Machine-learning estimates, not calculations

ML-r2SCAN+rVV10 predicts that rhombohedral As(0001) on tetragonal Pt3Ge(101) has a work of separation of 1.45 J/m².

ML-r2SCAN+rVV10 gives α-Pa(110) on orthorhombic Co2Si(001) a work of separation of 4.59 J/m².